{"formula": "SiSF8 (0 1 1)", "sg": "#2", "case": "from the bulk band edges", "xc": "ML-DFT-HSE06", "E_vac − E_VBM [eV]": 10.22}
{"formula": "Li2CdHgAs2", "sg": "P-1", "case": "(10-1) surface, from the bulk band edges", "xc": "ML-DFT-HSE06", "E_vac − E_VBM [eV]": 4.03}
{"formula": "RuAl (1 0 0)", "sg": "#198", "case": "from the bulk band edges", "xc": "ML-DFT-HSE06", "E_vac − E_VBM [eV]": 4.85}
{"formula": "Ra2CaSnS4 (1 1 1)", "sg": "#10", "case": "from the bulk band edges", "xc": "ML-DFT-HSE06", "E_vac − E_VBM [eV]": 3.92}
{"formula": "NdGa2SBrF6 (1 -1 0)", "sg": "#2", "case": "from the bulk band edges", "xc": "ML-DFT-HSE06", "remark": "4f levels left out", "E_vac − E_VBM [eV]": 7.83}
{"formula": "BaSnF6 (10-14)", "sg": "#166", "case": "from the bulk band edges", "xc": "ML-DFT-r2SCAN", "E_vac − E_VBM [eV]": 9.74}
{"formula": "TiO(NO3)2 (0 0 1)", "sg": "#15", "case": "from the bulk band edges", "xc": "ML-DFT-r2SCAN", "E_vac − E_VBM [eV]": 8.71}
{"formula": "Sr3Tb2O5Br2 (0 0 1)", "sg": "#139", "case": "from the bulk band edges", "xc": "ML-DFT-HSE06", "remark": "4f levels left out", "E_vac − E_VBM [eV]": 7.04}
{"formula": "CaV2S6 (1 1 1)", "sg": "#62", "case": "from the bulk band edges", "xc": "ML-DFT-r2SCAN", "E_vac − E_VBM [eV]": 5.93}
{"formula": "TiN2O6", "sg": "P21", "case": "(101) surface, from the bulk band edges", "xc": "ML-DFT-r2SCAN", "E_vac − E_VBM [eV]": 8.03}
{"formula": "TlNbO3 (1 1 3)", "sg": "#99", "case": "from the bulk band edges", "xc": "ML-r²SCAN+rVV10", "E_vac − E_VBM [eV]": 5.76}
{"formula": "MgCr2Ge4O12 (3 1 0)", "sg": "#5", "case": "from the bulk band edges", "xc": "ML-DFT-HSE06", "E_vac − E_VBM [eV]": 8.27}